According to ML-DFT (r2SCAN), Lu3Tl on amorphous SiO2 (remark: a learned potential made the glass; this method failed a lab check) has an EWF of 3.44 eV.
According to ML-r2SCAN+rVV10 with HSE06 band edges, 1L-WSe₂ contacted by Cu(100) (remark: this method failed a lab check) has an electron Schottky barrier of 0.71 eV.
At the ML-r2SCAN with HSE06 band edges level, S on the O site in DyFeO₃ (Pnma) (defect formation energy minimized over growth conditions) (remark: further charges may be stable) shows a formation energy with the Fermi level at midgap of 2.88 eV.
According to ML-DFT (r2SCAN), CaO₂Sn (I-42d) has a r2SCAN electronic dielectric constant of 4.48.
According to ML-r2SCAN with hybrid band edges, a-Zn₀.₉Ta₀.₁O₀.₇N₀.₃ deposited on 4H-SiC (remark: a learned potential made the glass; this method failed a lab check) has a CBO (insulator − the semiconductor) of -1.56 eV.
At the ML model of a dielectric-dependent hybrid with spin–orbit coupling level, the junction between Sr₀.₅Ca₀.₅Zr₀.₇₅Ti₀.₂₅O₃ and Bi₀.₅La₀.₅ScO₃ on a (001) Sr₀.₅Ca₀.₅Zr₀.₇₅Ti₀.₂₅O₃ substrate (remark: this method failed a lab check) shows a CBO (second layer − the first layer) of 0.10 eV.
According to ML-DFT (r2SCAN), the (102) facet of CuO₂Sr (I-42d) has an ionization energy of 3.69 eV.
At the ML-hybrid DFT (HSE06) level, the (10-11) facet of BaMg₂N₂ (P-3m1) (from the bulk band edges) shows an ionization energy of 2.82 eV.
At the ML-r2SCAN and r2SCAN+rVV10 level, MgSeTeZn (R3m) shows an electronic contribution to the dielectric constant of 5.83.
According to ML-r2SCAN with HSE06 band edges, Zr on the Er site in xenotime ErO₄P (defect formation energy minimized over growth conditions) (remark: further charges may be stable) has a formation energy with the Fermi level at midgap of 0.28 eV.
According to ML-hybrid DFT (HSE06), NaNbO₃ (R-3c) has a predicted bandgap of 3.54 eV.
According to ML-DFT (r2SCAN), amorphous cobalt-hafnium-boron (79 at.% Co, 6 at.% Hf and 15 at.% B) (remark: a learned potential made the glass) has a formation energy of 0.00 eV/atom.
According to ML-DFT (r2SCAN), GaMo₃S₈V (R3m) has a r2SCAN electronic dielectric constant of 12.0.
According to ML-r2SCAN+rVV10, Ge₄O₃Se (R-3m) has an average lattice thermal conductivity κ_L at 300 K without isotope scattering (Boltzmann transport equation, r2SCAN) of 6.3 W/(m K).
At the ML-r2SCAN+rVV10 level, delafossite PtCoO₂(11-20) grown on cubic LaP(100) (remark: this method failed a lab check) shows a work of separation of 2.02 J m⁻².
According to ML-r2SCAN with hybrid band edges, a-HfO₁.₂₂N₀.₅₂ deposited on Si (remark: a learned potential made the glass; this method failed a lab check) has a CBO (insulator − the semiconductor) of 1.00 eV.